Machine-learning estimates, not calculations

N on C's site next to interstitial F in C (space group Fd-3m) was studied in estimated HSE06 (remark: shallow levels aren't counted), where its charge transition level (-1/-2) below the conduction band minimum equals 0.09 eV.
The Al_Ga-Ni_i pair in beta-Ga2O3 (space group C2/m) was studied in surrogate HSE06 (remark: shallow levels aren't counted), where its energy of the +2/+1 transition below the conduction band bottom equals 1.68 eV.
P substituting for Ga paired with a single Si atom replacing N at nearest-neighbour distance in wurtzite GaN was studied in estimated HSE06 (remark: shallow levels aren't counted), where its ε(+3/+2) measured down from the conduction band edge equals 3.03 eV.
Within ML-estimated HSE06, the In_Zn-Cr_i pair in wurtzite ZnO (remark: shallow levels aren't counted) is found to have a CBM-referenced depth of ε(+2/+1) of 0.8 eV.
Within ML-HSE06, the Sn_Zr substitutional defect and the Mg-on-Zr substitution side by side in monoclinic ZrO2 (space group P21/c) (remark: shallow levels aren't counted) is found to have a charge transition level (+1/0) below the conduction band minimum of 4.54 eV.
A H atom at an interstitial site beside K at a Si site in 4H-SiC was studied in surrogate HSE06 (remark: shallow levels aren't counted), where its distance of the +2/+1 level below the conduction band equals 2.96 eV.
The 1NN complex of a single B atom replacing La with one Re atom in place of a host La atom in rhombohedral LaAlO3 (space group R-3c) was studied in surrogate HSE06 (remark: shallow levels aren't counted), where its E_C − ε(0/-1) equals 1.12 eV.
Within ML-HSE06, the Cu_i-Na_i pair in alpha-quartz SiO2 (space group P3221) (remark: shallow levels aren't counted) is found to have a ε(0/-2) measured down from the conduction band edge of 0.09 eV.